Machine-learning estimates, not calculations

According to ML-predicted r2SCAN+rVV10, a Fm-3m Co(110)/P4_132 Ta3Al2C(110) stack has a work of separation per unit area of 4.22 J/m2.
At the ML-predicted r2SCAN+rVV10 level, a Pm-3m LiTl(100)/Pm-3m HfIr3(111) stack shows a work of separation per unit area of 2.57 J/m2.